Learned estimates of DFT results for real and hypothetical materials (not simulated directly)

ML-r²SCAN+rVV10 run on NpP2S6 in P4_2/m, No. 84 finished: mean lattice thermal conductivity with one isotope of each element at 300 K by the Boltzmann equation in r2SCAN = 2.4 W/(m K)